Rough figures, taken from calculations and perturbed at random

{"formula": "silicon", "case": "Ga on Si's site next to interstitial H", "xc": "approximate HSE06", "binding energy of the pair in charge state 0 [eV]": 0.95}
{"formula": "4H-SiC", "case": "pair made of a substitutional phosphorus impurity at the carbon site and a substitutional vanadium impurity at the silicon site", "xc": "approximate HSE06 hybrid DFT", "pairing energy (neutral defects, energy released on pairing) [eV]": 2.44}
{"formula": "wurtzite GaN", "case": "complex of a boron atom occupying a gallium site and a C_N substitution", "xc": "approximate HSE06", "remark": "B_Ga–C_N(+3) has rearranged away from the named sites; the host may rearrange around C_N(+3)", "binding energy of the +3 complex [eV]": 1.82}
{"formula": "monoclinic HfO2", "case": "W_Hf-V_Hf complex", "xc": "approximate HSE06", "remark": "W_Hf–v_Hf(+2) can rearrange into a lower defect; the host may rearrange around W_Hf–v_Hf(+2); a lower state of W_Hf–v_Hf(+2) may be missing; W_Hf–v_Hf can rearrange into a lower defect; the host may rearrange around v_Hf(0)", "pair binding energy (W_Hf(+2) + v_Hf(0) → W_Hf–v_Hf(+2)) [eV]": -0.27}
{"formula": "bixbyite In2O3", "case": "1NN complex of Sn substituting for In with Sn occupying one In site", "xc": "approximate HSE06", "charge-conserving binding energy for Sn_In(+1) + Sn_In(+1) → Sn_In–Sn_In(+2) [eV]": -0.55}
{"formula": "2H-AlN", "case": "1NN complex of Zn at a site normally held by Al with Mg at a site normally held by Al", "xc": "approximate HSE06", "binding energy (positive if they attract) (Mg_Al(0) + Zn_Al(+1) → Mg_Al–Zn_Al(+1)) [eV]": 0.23}